Estimated by a model fitted to DFT

ML-r²SCAN+rVV10 run on film of I4/mcm W5Si3 (110) on Fm-3m Rb2PtCl6 (110) (remark: this method failed a lab check: work of separation) finished: work of separation = 1.1 J/m2